Estimates, from a fitted model

# ML-estimated formation energy [eV per atom]
SrZnSi2O6 = -3.02
AgErF4 = -3.26
In2Zr2B15 = -0.25
CrCa5O8 = -2.95
BaAs2O6 = -2.03
Zn6Cd2 = -0.02
NS3 = 0.27
CsHf0.3W1.7O6 [Fd-3m] = -2.44